| Formula | Symmetry | Method | Result |
|---|---|---|---|
| MoY6Sn | P4/mmm | ML-r2SCAN | spin polarisation at the Fermi level 10 % |
| PtCr₂As₂ | I4/mmm, No. 139 | ML-r2SCAN | longitudinal wave speed c_L 4.17 km/s |